A fitted model's guesses for real and hypothetical materials (not first-principles results)

At the ML-r2SCAN+rVV10 with HSE06 band edges level, P6_3mc MoN(10-10) on a P6_3mc AlN(11-20) substrate, coincidence cell 2 (remark: this method failed a lab check) shows a Schottky barrier to the conduction band of 2.60 eV. At the ML-r2SCAN meta-GGA level, orthorhombic ReAlSi in Fdd2, orthorhombic shows an average electron effective mass of 0.71 m_e.